Machine-learning estimates, not calculations

ML-r2SCAN+rVV10 run on GeO₂ (0001) (quartz type)–Cu (001) interface (remark: this method failed a lab check: a work of adhesion's change between two substrates) finished: interfacial work of separation = 0.53 J m⁻²
ML-r2SCAN+rVV10 run on ScRh₃ (110) on Sr (0001) finished: interfacial work of separation = 2.81 J m⁻²
ML-r2SCAN+rVV10 run on HfRu (110) on GaAs (110) (remark: this method failed a lab check: work of separation) finished: interfacial work of separation = 2.61 J m⁻²
ML-r2SCAN+rVV10 run on Nb₃B₄ (001) on Pd₃S (111) finished: interfacial work of separation = 4.6 J m⁻²
ML-r2SCAN+rVV10 run on I41/amd Sn(100) on P63/mmc Ti2AlC(0001) finished: interfacial work of separation = 3.36 J m⁻²
ML-r2SCAN+rVV10 run on Hf₂Si (001) on tetragonal YSi₂ (001) finished: interfacial work of separation = 3.98 J m⁻²
ML-r2SCAN+rVV10 run on TiB (001) on Cr₃Si (100) finished: interfacial work of separation = 4.85 J m⁻²
ML-r2SCAN+rVV10 run on Mn₂Au (001) on LaSn₃ (100) finished: interfacial work of separation = 2.76 J m⁻²